Estimates, from a fitted model

For each compound: ML-estimated melting point T_m [kelvins]; ML-estimated bulk modulus K [GPa]; ML-estimated Debye temperature Θ_D [kelvins]; ML-estimated average atomic volume [Å³]; ML-estimated Vickers hardness [GPa]
Al3Co5: 1600 170 510 11.71 5.6
RbGaI4: 630 10 110 43.9 0.62
Ni0.8514Fe0.0086Te (#194): 1200 79 250 18.90 2.65
EuNiS4: 1200 62 300 19.28 3.66
HoS0.99O0.01: 2600 100 260 20.2 4.59
HfCo3: 1700 180 320 12.90 4.57
ZrCoSi: 2000 170 450 14.81 11.9
K2SeF6: 710 21 230 16.09 1.02
K0.31Cs0.69Cl: 890 18 170 35.4 0.187
Ru(Bi3O5)4: 1200 61 230 16.06 3.50
rhombohedral ErOF: 2400 150 410 12.74 6.2
Al0.1Ga0.9CuTe2 (#122): 1100 52 230 26.9 2.70
Rb3CeBr6: 940 14 130 40.4 0.59
PrH4ClO3: 840 46 340 11.31 1.52
Tb26Fe8Al9: 1100 60 220 24.4 3.98
MnFe4Pd3: 1600 150 340 13.70 3.50